Learned estimates of DFT results for known or invented materials.

When tetragonal ZnB2Rh2W [#129] is calculated with ML-DFT-r2SCAN, the bulk modulus B is 255 GPa.
We ran ML-DFT-r2SCAN on cubic Ba2NaSb [#225] and found that its bulk modulus B is 20 GPa.
We ran ML-DFT-r2SCAN on monoclinic K2Li2P2S6 [#12] and found that its bulk modulus B is 20 GPa.
We ran ML-r2SCAN+rVV10 on triclinic Rb2HTeO [#2] and found that its bulk modulus B is 16 GPa.